Estimates, from a fitted model

Columns: ML-estimated bulk modulus [GPa]; ML-estimated shear modulus [GPa]
Cs<sub>1.96</sub>Rb<sub>0.04</sub>CuS<sub>2</sub> = 17.4 8.1
Cr2 Er2 O13 S2 = 89 45.4
IrSe<sub>1.9</sub>S<sub>0.1</sub> = 116 47.8
O2ScAg2 [P4/mbm] = 121 40.2
Li<sub>1.8</sub>N<sub>1.2</sub>GaH<sub>6</sub> = 16.9 13.4
H6 K1 Li2 N3 = 20.0 15.9
Cu3 Li1 O6 Rh2 = 136 40.3
NbV2 = 185 40.4
La<sub>0.57</sub>Sr<sub>0.43</sub>Fe<sub>0.75</sub>Ni<sub>0.25</sub>O<sub>3</sub> = 142 69
Ca1 Eu2 Gd2 O7 = 133 65
Eu1 Ge1 O3 = 129 63
Ag15 Si4 = 100 31.4
Zn4S3O = 89 34.9
Ti0.35Fe2.65O4 = 178 60
H1 O3 Ta1 = 152 91
Hg1 Lu1 Rb3 S4 = 26.4 12.4
Be4Ga6O13 = 201 103
Ho2 N8 Se3 Tb12 Te6 = 74 40.5
PbBiO<sub>2</sub>Br<sub>0.5</sub>Cl<sub>0.5</sub> = 51 21.9
La2 S12 W3 = 34.6 17.0
Bi1 Cs1 O2 = 24.2 11.6
Sr(BH<sub>4</sub>)<sub>2</sub> (strontium tetrahydroborate) = 24.8 12.4
Na9Be2Ga3H22 = 19.8 13.8
P7 S3 Sn1 = 27.6 21.2